Estimated by a model fitted to DFT

compound; symmetry; case; method; result
zinc-blende GaAs; -; Ga on the As sublattice and one C atom in place of a host Ga atom side by side; estimated HSE06; binding energy for all-neutral constituents 2.26 eV
zinc-blende GaP; F-43m; first-neighbour pair formed by the Re_Ga substitutional defect and the O_i defect; ML-HSE06; energy lowering upon pairing, Re_Ga(0) + O_i(0) → Re_Ga–O_i(0) 0.41 eV
baddeleyite-type HfO2; -; complex of an interstitial Li atom and Nb occupying one Hf site at nearest-neighbour separation; estimated HSE06; charge-neutral pair binding energy 1.45 eV
wurtzite GaN; -; Fe_Ga-Ni_Ga pair; ML-HSE06; charge-conserving binding energy for Fe_Ga(0) + Ni_Ga(+1) → Fe_Ga–Ni_Ga(+1) 0.19 eV